{"formula": "TaNi2Ga in contact with CdSe (000-1)", "xc": "ML-r2SCAN", "specific interfacial energy [J/m²]": 0.6}
{"formula": "Ti3Cu4 in contact with GaN (000-1)", "xc": "ML-r2SCAN", "specific interfacial energy [J/m²]": -0.2}
{"formula": "AuPb2 in contact with H-terminated diamond (100)", "xc": "ML-r2SCAN", "specific interfacial energy [J/m²]": 0.6}
{"formula": "TaPd2 in contact with GaN (0001)", "xc": "ML-r2SCAN", "specific interfacial energy [J/m²]": 1.6}
{"formula": "Zr3In in contact with Si (110)", "xc": "ML-r2SCAN", "specific interfacial energy [J/m²]": -0.4}
{"formula": "CoSn2 in contact with AlGaSb2 (001)", "xc": "ML-r2SCAN", "specific interfacial energy [J/m²]": 0.6}
{"formula": "Pd5In3 in contact with BAs (001)", "xc": "ML-r2SCAN", "specific interfacial energy [J/m²]": 0.8}
{"formula": "Ta in contact with AlAs (001)", "xc": "ML-r2SCAN", "specific interfacial energy [J/m²]": 0.8}